A fitted model's guesses for possibly hypothetical materials (not first-principles results).

compound	space group	system	functional	remark	result
ordered CuIn0.5Al0.5S2	I-4, No. 82	silicon atom occupying an aluminum lattice site (Si(Al)), growth conditions most conducive to defect formation	ML-r2SCAN with HSE06 band edges	further charges may be stable	ΔHf (EF = E_VBM + Eg/2) 0.4 eV
BiPTe	Pnma	(001) surface, from the bulk band edges	ML-r2SCAN+rVV10	-	IP 4.6 eV
Zr0.52Lu0.19La0.16Ba0.13O1.695 glass	-	-	ML-r2SCAN+rVV10	a learned potential made the glass	E 100 GPa
ScSe2	P2_1/c, No. 14	-	ML-r2SCAN meta-GGA	-	me* 0.5 m_e
W2Ta4C5	C2, No. 5	-	ML-r2SCAN meta-GGA	-	predicted electronic band gap 0.0 eV
Zr10Sc5Cu3Ge2	P-3m1, No. 164	-	ML-r2SCAN meta-GGA	-	G-modulus 43 GPa
Ba3Cu3RhO7	P2_1/c, No. 14	-	ML-r2SCAN meta-GGA	-	B0 99 GPa
Ru2B3	P6_3/mmc, No. 194	neutral ruthenium vacancy (V(Ru)), in the ruthenium-rich limit	ML-r2SCAN meta-GGA	-	formation energy 4.3 eV
stannite-type Cu2CdGeTe4	-	nitrogen atom occupying a tellurium lattice site (N(Te))	ML-HSE06 hybrid DFT	further charges may be stable	(0/-) CTL above the VBM 0.0 eV
amorphous Ni65Ca18Zr11B6	-	-	ML-r2SCAN meta-GGA	a learned potential made the glass	formation energy -0.1 eV per atom
Y6IrO12 (11-20)	R-3, No. 148	-	ML-r2SCAN meta-GGA	-	IP 4.2 eV
monolayer WSe2 on Ru(10-10)	-	-	ML-r2SCAN+rVV10 with HSE06 band edges	this method failed a lab check	electron barrier height 0.9 eV
B2Nb (312)	I4/mcm, No. 140	-	ML-r2SCAN+rVV10	-	WF 4.3 eV
amorphous Al55Si45 oxynitride with 39% N	-	-	an ML model of a learned potential	-	ρ 2.8 g/cm3
Sr2ThGe4O12 (110)	P4/nbm, No. 125	-	ML-RPBE	-	E_ads(H) from RPBE 0.0 eV
Sc5NbRu4	P4/mmm, No. 123	-	ML-r2SCAN meta-GGA	-	predicted electronic band gap 0.0 eV
Ag3TaF8	I422	-	ML-r2SCAN meta-GGA	-	effective mass of a hole (m*h) 11 m_e
amorphous S21Sb11Ge11Se57	-	-	ML-r2SCAN meta-GGA	a learned potential made the glass	DC dielectric constant 10
crystalline Al3TaC4 deposited on a-ZrO2, interfacial oxygen 2 nm⁻²	-	-	ML-r2SCAN meta-GGA	a learned potential made the glass; this method failed a lab check	effective work function of the metal on the dielectric 3.6 eV
amorphous SiO2/HfO2 interface modified by an oxide layer of 75 at.% Ta and 25 at.% La on a cation basis	-	-	ML-r2SCAN meta-GGA	a learned potential made the glass; this method failed a lab check; the HfO2 is largely crystalline	ΔVt -0.26 V
Li2Mg[B6O7(OH)6]2·2H2O	P-1, No. 2	-	ML-r2SCAN+rVV10	-	me* 0.6 m_e
LaLi3Mo6As2S6	R-3, No. 148	-	ML-r2SCAN meta-GGA	-	predicted electronic band gap 0.9 eV
Rb2PbWSe4	Fddd, No. 70	-	ML-r2SCAN+rVV10	-	effective mass of a hole (m*h) 1.4 m_e
InAs	F-43m, No. 216	In and As on each other's sites, charge: 0	ML-r2SCAN meta-GGA	-	energy required to interchange two atoms on nearby lattice sites 2.9 eV